Estimated by a model fitted to DFT

Q: What does ML-r2SCAN+rVV10 give for Ni(001) on LaGaO3(100) (orthorhombic perovskite structure) (remark: this method failed a lab check: a work of adhesion's change between two substrates)?
A: The ideal work of separation is 1.78 J/m².

Task: estimate the ML-r2SCAN+rVV10 result for LaSeF(101̄2) covered by V₃B₂(110) (remark: this method failed a lab check: work of separation).
Answer: ideal work of separation 2.07 J/m²

Q: What does ML-r2SCAN+rVV10 give for orthorhombic perovskite BaTiO₃(010) covered by Y₂Ti₂O₇(110)?
A: The ideal work of separation is 1.05 J/m².

Task: estimate the ML-r2SCAN+rVV10 result for NiMnSb(100) covered by CuSe₂(101).
Answer: ideal work of separation 2.15 J/m²

Task: estimate the ML-r2SCAN+rVV10 result for Fm-3m Ag(100) on Fd-3m ZnCr2O4(100) (remark: this method failed a lab check: work of separation).
Answer: ideal work of separation 1.42 J/m²

Task: estimate the ML-r2SCAN+rVV10 result for Sb₂S₃(100) covered by FePt(100) (remark: this method failed a lab check: work of separation).
Answer: ideal work of separation 2.2 J/m²

Q: What does ML-r2SCAN+rVV10 give for K₃Bi(101̄0) covered by Pt(100) (remark: this method failed a lab check: work of separation)?
A: The ideal work of separation is 1.79 J/m².

Task: estimate the ML-r2SCAN+rVV10 result for Fm-3m VN(100) on Pnma ThSe2(101) (remark: this method failed a lab check: work of separation).
Answer: ideal work of separation 0.51 J/m²